Sr21B6N20 in P1 was studied in ML-r²SCAN shifted to the HSE06 gap, where its ideal PCE at 0.5 μm absorber thickness (direct transitions only) equals 15 %.
SrSe2 in Immm was studied in ML-r²SCAN+rVV10 shifted to the HSE06 gap, where its ideal PCE at 0.5 μm absorber thickness (direct transitions only) equals 16 %.
Mo2Er5S12 in C2 was studied in ML-r²SCAN+U shifted to the HSE06 gap, where its ideal PCE at 0.5 μm absorber thickness (direct transitions only) equals 26 %.
Ti2Ba2K2O7 in P-3m1 was studied in ML-r²SCAN shifted to the HSE06 gap, where its ideal PCE at 0.5 μm absorber thickness (direct transitions only) equals 0 %.
UPb2Cs2Se6 in C2/m was studied in ML-r²SCAN+rVV10 shifted to the HSE06 gap, where its ideal PCE at 0.5 μm absorber thickness (direct transitions only) equals 19 %.
Within ML-r²SCAN shifted to the HSE06 gap, Cs2PdNp3O12 in C2/m is found to have an ideal PCE at 0.5 μm absorber thickness (direct transitions only) of 12 %.
Within ML-r²SCAN+rVV10 shifted to the HSE06 gap, GeZrF6 in Fmmm is found to have an ideal PCE at 0.5 μm absorber thickness (direct transitions only) of 0 %.
Within ML-r²SCAN+rVV10 shifted to the HSE06 gap, YAgCs2Cl6 in P21/c is found to have an ideal PCE at 0.5 μm absorber thickness (direct transitions only) of 0 %.
Within ML-r²SCAN shifted to the HSE06 gap, ordered Ta1.5Nb1.5ClO7 in P1 is found to have an ideal PCE at 0.5 μm absorber thickness (direct transitions only) of 0 %.
GaSrSbO5 in R3m was studied in ML-r²SCAN shifted to the HSE06 gap, where its ideal PCE at 0.5 μm absorber thickness (direct transitions only) equals 0 %.
C8H12N2GdO4Se in Pmc21 was studied in ML-r²SCAN+rVV10 shifted to the HSE06 gap, where its ideal PCE at 0.5 μm absorber thickness (direct transitions only) equals 0 %.
Within ML-r²SCAN shifted to the HSE06 gap, K2Zn3Se4 in Ibam is found to have an ideal PCE at 0.5 μm absorber thickness (direct transitions only) of 3 %.
Ag3V3Cs2P4Se12O4 in Pc was studied in ML-r²SCAN+rVV10 shifted to the HSE06 gap, where its ideal PCE at 0.5 μm absorber thickness (direct transitions only) equals 17 %.
Sn16H12N2NiO5 in P-1 was studied in ML-r²SCAN+rVV10 shifted to the HSE06 gap, where its ideal PCE at 0.5 μm absorber thickness (direct transitions only) equals 20 %.
Se4O7 in P21 was studied in ML-r²SCAN shifted to the HSE06 gap, where its ideal PCE at 0.5 μm absorber thickness (direct transitions only) equals 0 %.
Within ML-r²SCAN shifted to the HSE06 gap, PaSe2O8F in P-3m1 is found to have an ideal PCE at 0.5 μm absorber thickness (direct transitions only) of 0 %.
Within ML-r²SCAN shifted to the HSE06 gap, Ag3K2CsSb2 in R-3m is found to have an ideal PCE at 0.5 μm absorber thickness (direct transitions only) of 27 %.
Within ML-r²SCAN shifted to the HSE06 gap, ThCO2Cl in P21/m is found to have an ideal PCE at 0.5 μm absorber thickness (direct transitions only) of 0 %.
Rb3BiV2O8 in Pmm2 was studied in ML-r²SCAN shifted to the HSE06 gap, where its ideal PCE at 0.5 μm absorber thickness (direct transitions only) equals 0 %.
Within ML-r²SCAN+rVV10 shifted to the HSE06 gap, InTl7Br16Cl8 in Fdd2 is found to have an ideal PCE at 0.5 μm absorber thickness (direct transitions only) of 13 %.
Ge15H11IO4 in P-1 was studied in ML-r²SCAN+rVV10 shifted to the HSE06 gap, where its ideal PCE at 0.5 μm absorber thickness (direct transitions only) equals 17 %.
Pt2Rb9C4I5 in C2/m was studied in ML-r²SCAN+rVV10 shifted to the HSE06 gap, where its ideal PCE at 0.5 μm absorber thickness (direct transitions only) equals 18 %.
Within ML-r²SCAN shifted to the HSE06 gap, ordered Mg0.5Zn0.5ZrO3 in R3 is found to have an ideal PCE at 0.5 μm absorber thickness (direct transitions only) of 0 %.
Gd3NdK4Se8 in R-3m was studied in ML-r²SCAN+rVV10 shifted to the HSE06 gap, where its ideal PCE at 0.5 μm absorber thickness (direct transitions only) equals 4 %.
Within ML-r²SCAN shifted to the HSE06 gap, K2SeOF4 in Cmcm is found to have an ideal PCE at 0.5 μm absorber thickness (direct transitions only) of 0 %.
Within ML-r²SCAN shifted to the HSE06 gap, NH4YbCl3 in R3 is found to have an ideal PCE at 0.5 μm absorber thickness (direct transitions only) of 3 %.
C24H20Mn3N10O10 in P-1 was studied in ML-r²SCAN+rVV10 shifted to the HSE06 gap, where its ideal PCE at 0.5 μm absorber thickness (direct transitions only) equals 2 %.
Hf2La3O4N3 in Imm2 was studied in ML-r²SCAN shifted to the HSE06 gap, where its ideal PCE at 0.5 μm absorber thickness (direct transitions only) equals 5 %.
Within ML-r²SCAN+U shifted to the HSE06 gap, InCoGd2O6 in Pc is found to have an ideal PCE at 0.5 μm absorber thickness (direct transitions only) of 1 %.
Within ML-r²SCAN shifted to the HSE06 gap, NiNa5O2Se in P4/mmm is found to have an ideal PCE at 0.5 μm absorber thickness (direct transitions only) of 3 %.
Hg6NiFe8LaO24 in C2 was studied in ML-r²SCAN+U shifted to the HSE06 gap, where its ideal PCE at 0.5 μm absorber thickness (direct transitions only) equals 24 %.
NiTiCs4F10 in Cm was studied in ML-r²SCAN shifted to the HSE06 gap, where its ideal PCE at 0.5 μm absorber thickness (direct transitions only) equals 0 %.